Surrogate-model predictions

ML-r2SCAN+rVV10 predicts that P6/mmm LaCu2(10-11) on P6/mmm BaAg5(11-21) has a work of separation W$_{sep}$ of 1.76 J/m2. ML-r2SCAN+rVV10 predicts that I4/mmm Ba4As2O(110) on Fm-3m NaF(100) has a work of separation W$_{sep}$ of 0.26 J/m2.